Approximate values from a learned model for possibly hypothetical materials:

According to ML-r²SCAN, AlBiO2Te (#36) (remark: without LO-TO splitting) has a highest optical phonon frequency at Γ of 701 cm⁻¹.
According to ML-r²SCAN+rVV10 with HSE06 band edges, F-43m CdSe(110) on P4/nmm BaHCl(001) has a VBM of CdSe relative to BaHCl of 0.6 eV.
According to ML-r²SCAN+rVV10, CaCl4Cs2 (001) (#62) (from the bulk band edges) has an ionisation energy of 6.8 eV.
According to ML-r²SCAN, Al2Ge4Mo3 (#21) has a ΔE_f of -0.2 eV atom⁻¹.
At the ML-r²SCAN level, Sc5SnTe4 (I4/m) shows a room-temperature resistivity of 36 uOhm cm.
At the ML-r²SCAN+rVV10 level, Cu3Au(111) on CuAlO2(01−12) (delafossite structure) (remark: this method failed a lab check) shows an interfacial work of separation of 1.1 J m-2.
According to ML-r²SCAN+rVV10, N2O5Zr4 (100) (#1) has an ionisation energy of 6.1 eV.
At the ML-r²SCAN+D3 level, amorphous arsenic-selenium-sulfur (41 at.% As, 16 at.% Se and 43 at.% S) (remark: a learned potential made the glass) shows a per-atom formation energy of 0.0 eV atom⁻¹.
According to ML-r²SCAN, Bi4InO12Sc3 (#62) has an ion-clamped dielectric constant (r²SCAN) of 5.7.
At the ML-r²SCAN+rVV10 level, Ac2O7Th2 (#227) shows a ΔE_f of -3.9 eV atom⁻¹.
According to ML-r²SCAN, LaHfAs2 (R-3m) has a bulk modulus K of 98 GPa.
According to ML-r²SCAN+rVV10, the (201) surface of ZnBe4Se5 (C2) has an ionisation energy of 6.2 eV.
At the ML-r²SCAN level, Tl2Si3O7 (P-421m) shows an estimated bandgap of 3.5 eV.
According to ML-r²SCAN, a W3La/a-Al2O3 gate stack (remark: a learned potential made the glass; this method failed a lab check) has an effective gate work function φ_m,eff of 3.4 eV.
At the ML-r²SCAN with HSE06's shift level, amorphous Sn25.9Y4.4Si3.7O65.9 (remark: a learned potential made the glass; this method failed a lab check) shows an estimated Tauc gap of 2.8 eV.
According to an ML model of a dielectric-dependent hybrid with spin–orbit coupling, β-(In0.25Ga0.75)2O3/β-(In0.375Ga0.625)2O3 on β-Al0.25Ga1.75O3(010) (remark: this method failed a lab check) has a CBM of β-In0.75Ga1.25O3 relative to β-In0.5Ga1.5O3 of -0.2 eV.
At the ML-r²SCAN+rVV10 level, a Pbam Ru5Si3(100)/Fm-3m potassium hexachloroplatinate (110) stack (remark: this method failed a lab check) shows an interfacial work of separation of 1.2 J m-2.
According to ML-r²SCAN+rVV10, BaZrSe3 (P63/mmc) has an estimated bandgap of 0.0 eV.
At the ML-r²SCAN and r²SCAN+rVV10 level, AsCs3Te3 (#15) shows a low-frequency dielectric constant of 8.
At the ML-HSE06 with spin–orbit coupling level, CdMgS (75% Cd)/gallium arsenide on GaAs(110) (remark: this method failed a lab check) shows a VBM of Cd0.75Mg0.25S relative to GaAs of -1.6 eV.
According to ML-r²SCAN, Ac5O12Sn2 (#12) (remark: without LO-TO splitting) has a highest optical phonon frequency at Γ of 581 cm⁻¹.
According to ML-r²SCAN+rVV10, amorphous arsenic-antimony-tellurium-sulfur (39 at.% As, 8 at.% Sb, 20 at.% Te and 33 at.% S) (remark: a learned potential made the glass) has a mass density ρ_m of 4.3 g/cm^3.
According to ML-r²SCAN with HSE06 band edges, a Cl substitutional on O (ClO) in Bi7O18Ta3 (#1) (in the growth that favours it most) (remark: further charges may be stable) has an energy of defect formation with the Fermi level at the gap centre of 1.7 eV.
At the ML-r²SCAN+rVV10 with HSE06 band edges level, Se on Cd's site in Mg2CdSe3 (Cmc21) (remark: further charges may be stable) shows a (0/-1) defect level above the top of the valence band of 2.1 eV.